a Si channel with an a-Al₀.₆Zr₀.₄O₁.₇ dielectric was studied in ML-r2SCAN with hybrid band edges, after melting in r2SCAN (remark: this method failed a lab check), where its electron barrier equals 1.43 eV.
the cubic Ti₂MnAl (110) surface (Fm3̄m) was studied in ML-BEEF-vdW, on RPBE's structures, where its adsorption energy of H by BEEF-vdW equals -1.02 eV.
Pb on top of O-terminated diamond (001) was studied in ML-r2SCAN with HSE06 band edges (remark: this method failed a lab check), where its electron barrier equals 3.28 eV.
The (120) surface of CuO (Pnna) (from the bulk band edges) was studied in ML-HSE, where its ionization energy equals 6.47 eV.
Within ML-r2SCAN+rVV10, amorphous 53PbO–35SiO₂–12ZnO (mol%) (remark: a learned potential made the glass) is found to have a Young's modulus of 41.4 GPa.
Nb(O2)F5 (Imm2) was studied in ML-HSE, where its predicted band gap equals 4.32 eV.
Within ML-r2SCAN+rVV10, bilayer VFeS4 (remark: this method failed a lab check) is found to have a work of separation of 0.365 J/m².
tetragonal Sc₅Ru₄Pt (P4/mmm) was studied in ML-r²SCAN, where its shear modulus equals 63 GPa.
Within ML-BEEF-vdW, on RPBE's structures, the cubic LiZr₂Bi (311) surface (Fm3̄m) is found to have an adsorption energy of OOH by BEEF-vdW of 1.83 eV.
Within ML-r²SCAN, rhombohedral Ca₃Al₂O₈ (R3̄m) is found to have a bulk modulus of 112 GPa.
amorphous Ta89Si7Fe4 oxide was studied in ML-r²SCAN (remark: a learned potential made the glass), where its static dielectric constant equals 17.2.
orthorhombic TaCrS₅ (Cmcm) was studied in ML-r2SCAN+rVV10, where its shear modulus equals 25.2 GPa.
Within ML-r2SCAN+rVV10, rhombohedral TaNb₂Cu₇Mo₇S₂₀ (R3m) is found to have a formation energy of -0.84 eV/atom.
Within ML-r²SCAN, trigonal ScBiRu₁₀O₁₈ (P3̄1c) is found to have a predicted band gap of 0.00 eV.
Within ML-HSE, orthorhombic Cu₄Te₅Pb (Pmmn) is found to have a predicted band gap of 0.00 eV.
Within ML-r2SCAN+rVV10, amorphous As45Se41Te14 (remark: a learned potential made the glass) is found to have a formation energy of 0.02 eV/atom.